Rough figures, taken from calculations and perturbed at random

[approximate HSE06] α-tin monoxide, Ga-Ga pair (Ga_Sn–Ga_Sn): (−2/0) level relative to the valence band maximum = 0.03 eV
[approximate HSE06] c-boron nitride, vacancy-vacancy pair (V_N–V_B) (remark: v_B(-3) may not be converged; v_N can rearrange into a lower defect): pairing energy for V_B (q = -3) + V_N (q = +1) ⇌ (V_B-V_N) (q = -2) (energy cost of separating the pair) = 4.22 eV
[approximate HSE06] 4H-SiC (space group P63mc), C on Si's site next to a vacancy of Si (remark: C_Si–v_Si can rearrange into a lower defect): (−2/−1) level relative to the valence band maximum = 2.53 eV
[approximate HSE06] alpha-quartz SiO2 (space group P3221), C on Si's site next to interstitial K: pairing energy for neutral defects (energy cost of separating the pair) = 2.75 eV
[approximate HSE06] monoclinic ZrO2 (space group P21/c), C on O's site next to C on O's site (remark: a level of C_O–C_O may be missing): (+1/+2) level relative to the valence band maximum = 3.38 eV
[approximate r2SCAN] fluorite-type calcium fluoride, Ag_i diffusion, +1 charge state (remark: r2SCAN's barrier changed by -0.33 eV from the smaller supercell to the larger, so it may not be converged in the cell's size): 3D migration barrier = 2.32 eV
[approximate HSE06] wurtzite GaN (space group P63mc), As on N's site next to B on Ga's site (remark: As_N–B_Ga(+4) may not be converged): pairing energy for E_F at the VBM (energy cost of separating the pair) = 2.07 eV
[approximate r2SCAN] Ti (space group P63/mmc), O migration by the interstitial mechanism, hcp: 3D migration barrier = 2.15 eV
[approximate r2SCAN] bulk 2H-molybdenum disulfide, Ge_i diffusion, +2 charge state (remark: r2SCAN's barrier changed by -0.16 eV from the smaller supercell to the larger, so it may not be converged in the cell's size): (0 0 1) in-plane migration barrier = 1.42 eV
[approximate r2SCAN] orthorhombic yttrium fluoride, Be_i diffusion, +2 charge state: migration barrier along [0 1 0] = 1.27 eV
[approximate HSE06] alpha-alumina, substitutional Zn on the Al site: (0/+1) level relative to the valence band maximum = 0.7 eV
[approximate HSE06] zinc-blende gallium arsenide (space group F-43m, No. 216), H-O pair (H_i–O_As): (0/+2) level's depth below the conduction band minimum = 0.99 eV